Surrogate-model predictions

{"formula": "P-62m TaN(11-20) on Fm-3m RbF(100)", "xc": "surrogate r²SCAN+rVV10", "remark": "this method failed a lab check: work of separation", "work of separation [J/m^2]": 0.32}
{"formula": "P63/mmc Ti2AlC(0001) on P6/mmm YCu5(11-21)", "xc": "surrogate r²SCAN+rVV10", "work of separation [J/m^2]": 3.57}
{"formula": "Zr3AlN(001) on top of RbLaS2(10-14)", "xc": "surrogate r²SCAN+rVV10", "remark": "this method failed a lab check: work of separation", "work of separation [J/m^2]": 1.06}
{"formula": "PtSe2(0001) on top of SrZnO2(101)", "xc": "surrogate r²SCAN+rVV10", "remark": "this method failed a lab check: work of separation", "work of separation [J/m^2]": 0.54}
{"formula": "Ta(110) on top of B-terminated TiB2(0001) (aluminium diboride type)", "xc": "surrogate r²SCAN+rVV10", "remark": "this method has passed no lab check, and failed one on pairs that react", "work of separation [J/m^2]": 7.42}
{"formula": "Fm-3m RbI(110) on Fm-3m ZrO2(110)", "xc": "surrogate r²SCAN+rVV10", "work of separation [J/m^2]": 0.5}
{"formula": "PtCoO2(01-12) on top of Ge2ON2(100)", "xc": "surrogate r²SCAN+rVV10", "remark": "this method failed a lab check: work of separation", "work of separation [J/m^2]": 1.63}
{"formula": "ScVO4(101) on top of cubic ZnS(110)", "xc": "surrogate r²SCAN+rVV10", "work of separation [J/m^2]": 0.63}
{"formula": "C2/m Nb2Se(001) on Fm-3m BaTe(100)", "xc": "surrogate r²SCAN+rVV10", "remark": "this method failed a lab check: work of separation", "work of separation [J/m^2]": 0.58}
{"formula": "ZrSi(001) on top of AlGaN2(010) [wurtzite (10-10)]", "xc": "surrogate r²SCAN+rVV10", "remark": "this method failed a lab check: work of separation", "work of separation [J/m^2]": 2.79}
{"formula": "V2AlC(10-10) on top of CsF(100)", "xc": "surrogate r²SCAN+rVV10", "remark": "this method failed a lab check: work of separation", "work of separation [J/m^2]": 0.39}
{"formula": "Ta2Ni(211) on top of Pd16S7(110)", "xc": "surrogate r²SCAN+rVV10", "work of separation [J/m^2]": 4.3}